Calculated results with some random noise added

approximate HSE06 gives a pair made of an O-site vacancy and B on the Si site in α-quartz silicon dioxide a transition level above valence band (+1/0) of 4.55 eV.